Predictions of a model fitted to DFT (not simulated directly).

Cd6Te5S (P-42_1m) was studied in ML-DFT-HSE06, where its predicted energy band gap equals 1.47 eV.

Within ML-DFT-HSE06, AlBi2PSe3 (Cm) is found to have a predicted energy band gap of 0.91 eV.